Compound, Symmetry, Case, Method, Remark, Result
bcc W(110) deposited on GaP(111)B, -, -, ML-r2SCAN+rVV10 with HSE06 band edges, this method failed a lab check, n-type SBH 1.32 eV
amorphous Ga₂₆.₂Ge₄.₇Sn₃.₉Mg₄.₃O₆₀.₉, -, -, ML-r2SCAN+rVV10, a learned potential made the glass, energy of formation from the elements -2.03 eV per atom
Co15Ni8B6, Pbcn, -, ML-r²SCAN, -, plasma energy ħω_p 2.71 eV
Rb₂PdMoS₄, #70, at 300 K, ML-r2SCAN+rVV10, -, isotope-pure lattice thermal conductivity (LTC) 0.80 W m⁻¹ K⁻¹
(101̄7) Ca₄PoSe₃ surface, #166, from the bulk band edges, ML-r²SCAN, -, ionisation energy 4.06 eV
monolayer Bi2Se3 on Ag(111), -, -, ML-r2SCAN+rVV10 with HSE06 band edges, this method failed a lab check, n-type SBH -0.89 eV
Al₂(SO₄)(SeO₃)(OH)₂, #137, -, ML-r2SCAN+rVV10, -, hole mass 5.3 m_0
BaNdBiZrO₆, #216, -, ML-PBE0, without LO-TO splitting, highest phonon wavenumber at q = 0 (without LO–TO splitting) 734 cm^-1
Pd₃Ru, #62, -, ML-r²SCAN, -, plasma energy ħω_p 3.96 eV
Sc4Si3Ge3O18, P-1, at 300 K, ML-r²SCAN, -, isotope-pure lattice thermal conductivity (LTC) 5.1 W m⁻¹ K⁻¹
Nb₂CS₂/1L ZrSe₃ junction, -, -, ML-r2SCAN+rVV10 with HSE06 band edges, this method failed a lab check, n-type SBH 0.94 eV
Fm-3m RbF(100) on P4/nmm SnO(001), -, -, ML-r2SCAN+rVV10 with HSE06 band edges, -, VBO (film relative to the substrate) -3.30 eV